| Compound | Space group | Functional | me* [m_0] |
|---|---|---|---|
| CaAlCrO4 | Pnma | ML-DFT-r2SCAN | 3.0 |
| Tl3InS2 | P31m | ML-r²SCAN+rVV10 | 0.33 |
| Pt4Br7F9 | P1 | ML-r²SCAN+rVV10 | 2.61 |
| C2H6SeSCl2 | P21 | ML-r²SCAN+rVV10 | 2.42 |
| NaPaAs2 | R-3m | ML-r²SCAN+rVV10 | 7.4 |
| TiBr2F | Immm | ML-r²SCAN+U+rVV10 | 2.11 |
| Ca16H10HgTe4S4 | C2 | ML-r²SCAN+rVV10 | 1.36 |
| Cs9Rb3Na4Ag8Sb8 | P-1 | ML-r²SCAN+rVV10 | 0.48 |
| SeS3O4F8 | I4/m | ML-r²SCAN+rVV10 | 5.9 |
| La2NiHfO6 | Pmmm | ML-r²SCAN+U | 4.4 |
| Rb3GaF6 | I4/mmm | ML-DFT-r2SCAN | 0.54 |
| ytterbium dibromide | Pnnm | ML-r²SCAN+rVV10 | 0.40 |
| CsLiPtF6 | P312 | ML-DFT-r2SCAN | 16.5 |
| CsNaZn2P2 | P-3m1 | ML-HSE06 with spin-orbit coupling where it matters, over all directions | 0.37 |
| MgBeHfO4 | Pnma | ML-DFT-r2SCAN | 1.03 |
| KBaTaTe4 | Pnma | ML-r²SCAN+rVV10 | 1.02 |